Surrogate-model predictions

| Compound | Method | Remark | Work of separation [J/m²] |
|---|---|---|---|
| WC(10-11) on a SrTl(110) substrate | estimated r²SCAN+rVV10 | - | 2.08 |
| La10Si8O3(10-10) on a Sr3SiO5(110) substrate | estimated r²SCAN+rVV10 | this method failed a lab check: work of separation | 1.23 |
| Bi2O2Te(103) on a TiPtGe(110) substrate | estimated r²SCAN+rVV10 | - | 2.14 |
| Al(111) on CaMoO4(001) (scheelite structure) | estimated r²SCAN+rVV10 | this method failed a lab check: a work of adhesion's change between two substrates | 0.8 |
| AlInAs2(100) [zincblende (110)] on a SrBiO3(011) substrate | estimated r²SCAN+rVV10 | - | 1.48 |
| Nb(110) on a RuAl2(001) substrate | estimated r²SCAN+rVV10 | this method failed a lab check: work of separation | 3.93 |
| Ti2O(0001) on a KLuS2(0001) substrate | estimated r²SCAN+rVV10 | this method failed a lab check: work of separation | 0.52 |
| ScRh3(110) on an AgBr(110) substrate | estimated r²SCAN+rVV10 | this method failed a lab check: work of separation | 2.04 |
| Ir(001) on N-ended Ti3AlN(001) (antiperovskite structure) | estimated r²SCAN+rVV10 | this method has passed no lab check, and failed one on pairs that react | 5.05 |
| RuAl(110) on a HfC(100) substrate | estimated r²SCAN+rVV10 | - | 3.11 |
| ZrCoBi(110) on a RbNdSe2(10-14) substrate | estimated r²SCAN+rVV10 | - | 0.95 |
| Nb(110) on CoO-ended PtCoO2(01−11) (delafossite structure) | estimated r²SCAN+rVV10 | this method has passed no lab check, and failed one on pairs that react | 4.03 |